Wherever a method is named below, the value is a machine-learned estimate of what it would give, not a calculation or measurement. Some random noise has been added.

This section concerns substitutional Si at the Ge(111) face beneath a layer of BaSi (relaxed from COD 2311051) (remark: an idealized interface), whose energy of segregation (dopant at the optimal interface site minus dopant in the semiconductor) in surrogate r2SCAN is about -0.29 eV.
Applied to the Bi-on-Si substitution at the Sn (white tin)/Si(001) interface (remark: an idealized interface), surrogate r2SCAN gives the interface segregation energy (referenced to the dopant inside the semiconductor, negative if the best interface site attracts it) as -1.6 eV.
With surrogate r2SCAN, the segregation energy for the Sb-on-Ge substitution sitting between the Ru film and the Ge(001) surface (remark: an idealized interface) is -1.0 eV.
Based on surrogate r2SCAN, the bulk-to-interface transfer energy (dopant energy at the best interface site minus that in the semiconductor) for one Pd atom in an interstitial position at the buried interface of Pd-covered Si(110) (remark: an idealized interface) is estimated at about -2.29 eV.
The surrogate r2SCAN data give the bulk-to-interface transfer energy (dopant energy at the best interface site minus that in the semiconductor) for substitutional As on the Si site at the interface that Si(001) forms with amorphous Si0.9Ge0.1O2 (remark: an idealized interface; a learned potential made the glass) as -0.36 eV.
For interstitial Li sitting between the amorphous Dy0.9Si0.1O1.55 film and the SiGe(001) surface (remark: an idealized interface; a learned potential made the glass), the surrogate r2SCAN segregation energy (best interface site versus semiconductor bulk, negative values favour pile-up) is -2.4 eV.
In this work, the interfacial segregation energy for the Nb3Ge/Si(001) interface with a single Cl interstitial (remark: an idealized interface) at the surrogate r2SCAN level is -2.6 eV.
[surrogate r2SCAN] The dopant segregation energy (best interface site relative to the semiconductor interior, negative if the interface is preferred) for Ta5Si3 on Ge(001) with one O atom in an interstitial position at the interface (remark: an idealized interface) is -2.0 eV.
For an interstitial Na atom at the ZrRh3 (relaxed from COD 1539035)/Si(001) interface (remark: an idealized interface), we find the surrogate r2SCAN segregation energy (negative when the best interface site is more stable than a site inside the semiconductor) to be -2.0 eV.
Note that the surrogate r2SCAN interface segregation energy (lowest-energy interface site minus semiconductor bulk site) for Sb on a host lattice site placed at the TiN (rock salt)-on-Ge(110) interface (remark: an idealized interface) is -1.5 eV.
Applied to a single O interstitial at the interface of Hf5Ge3 on Si(111) (remark: an idealized interface), surrogate r2SCAN gives the interface segregation energy as -2.1 eV.
The value we adopt for the surrogate r2SCAN segregation energy (best interface site versus semiconductor bulk, negative values favour pile-up) of an extra Au atom between lattice sites at the Si(001) face beneath a layer of Mg (remark: an idealized interface) is -2.23 eV.
